Approximate values from a learned model (not first-principles results):

the AlₓGa₁₋ₓN (x = 0.4375)–InₓAl₁₋ₓN (x = 0.25) heterointerface, strained to GaN (0001) was studied in ML-HSE06+SOC (remark: this method failed a lab check), where its hole barrier from the first layer into the second equals -0.13 eV.
the β-AlInₓGa₁₋ₓO₃ (x = 0.5)–β-(AlₓGa₁₋ₓ)₂O₃ (x = 0.375) heterointerface, strained to β-Al₀.₅In₀.₅GaO₃ (001) was studied in an ML model of a dielectric-dependent hybrid+SOC (remark: this method failed a lab check), where its hole barrier from the first layer into the second equals -0.02 eV.
Within ML-r2SCAN+rVV10, non-crystalline Sn₀.₅₉Zn₀.₂₅Ga₀.₁₆O₁.₆₇ (remark: a learned potential made the glass) is found to have a Young's modulus of 122 GPa.
Sr4LaOsO8 (Cmmm) was studied in ML-r2SCAN+U (remark: without LO-TO splitting), where its highest zone-center phonon frequency equals 768 cm⁻¹.
Within ML-r2SCAN meta-GGA, the TiB₂/Si(111) interface is found to have an interface energy of 2.08 J/m².
non-crystalline Ge₁₃Sb₄₇Se₁₇Te₂₃ was studied in ML-r2SCAN+rVV10 (remark: a learned potential made the glass), where its density equals 5.71 g/cm³.
Within ML-r2SCAN with hybrid band edges, the a-PrSi₂–SiGe interface (remark: a learned potential made the glass; this method failed a lab check; 4f levels left out) is found to have an electron barrier of 1.23 eV.
A dilute Mg impurity in Ag (R3̄m) was studied in ML-r2SCAN+rVV10, where its heat of solution from its element equals -0.46 eV.
TlPb2Ta3O10 (P4/mmm) (at 300 K) was studied in ML-r2SCAN meta-GGA, where its isotopically pure lattice thermal conductivity equals 1.93 W/(m K).
Ti-ended 211 MAX-structured Ti₂SnC(0001) covered by Pt₃Sn(111) was studied in ML-r2SCAN+rVV10 (remark: this method failed a lab check), where its work of separation equals 5.06 J/m².
Within ML-r2SCANh, Hf3O4H4 (P41212) is found to have a static dielectric constant of 17.4.
Within ML-r2SCAN meta-GGA, K2Tl3OsO6 (C2/m) is found to have a hole mass of 1.14 m_e.